Estimates from a network trained on simulations for known or invented materials

- CoAu2Te5 in P-3m1, (0001) surface: an ML model of the study of adsorption in HSE06 (starting from r²SCAN's structures) adsorption energy E_ads of H at the HSE06 level 0.28 eV
- CaCdHf2O6 in Pmc21, (110) surface: an ML model of the study of adsorption in HSE06 (starting from r²SCAN's structures) adsorption energy E_ads of H at the HSE06 level 0.08 eV
- ZnTi3N in Pm-3m, (1 0 0) surface: ML-RPBE E_ads(N) from RPBE -3.16 eV
- NiPtTe3 in R-3m, (0001) surface: an ML model of the study of adsorption in HSE06+D4 (starting from r²SCAN's structures) CH3 adsorption energy (HSE06+D4) 1.34 eV
- MgN in Fm-3m, (1 0 0) surface: ML-RPBE ΔE_ads(OH) at the RPBE level 0.30 eV
- TaAl2 in Pnma, (013) surface: ML-RPBE E_ads(H) from RPBE -0.54 eV
- Ti3P4 in R-3m, (0001) surface: ML-RPBE E_ads(H) from RPBE -0.08 eV
- MgRuZnGe2 in I-4m2, (1 0 3) surface: an ML model of the study of adsorption in HSE06 (starting from r²SCAN's structures) adsorption energy E_ads of H at the HSE06 level -0.34 eV
- Th2Pt2Au in P4/mbm, (3 1 0) surface: ML-BEEF-vdW, on RPBE's structures BEEF-vdW adsorption energy of CO -1.31 eV
- ZrAl2NiIr9 in R3m, (01-15) surface: ML-r2SCAN NH3 adsorption energy using the regularized-restored SCAN (r²SCAN) functional -1.33 eV
- ScS in Fm-3m, (100) surface: an ML model of the study of adsorption in HSE06+D4 (starting from r²SCAN's structures) F* adsorption energy ΔE_ads (hybrid DFT, HSE06+D4) -2.00 eV
- Ac3Lu2Sc6Ta3O24 in P-1, (201) surface: ML-RPBE E_ads(H) from RPBE 0.61 eV
- Ag3Au4Ga2 in C2/m, (1 0 0) surface: ML-r2SCAN CO adsorption energy using the regularized-restored SCAN (r²SCAN) functional -0.26 eV
- Sr2Ni2Al in Immm, (011) surface: ML-BEEF-vdW, on RPBE's structures adsorption energy ΔE_H calculated with the BEEF-vdW functional -0.56 eV
- DyPdSbO in R-3m, (10-14) surface: ML-RPBE E_ads(H) from RPBE -0.05 eV
- BaIn in R-3m, (01-12) surface: ML-r2SCAN C adsorption energy (r2SCAN) 3.43 eV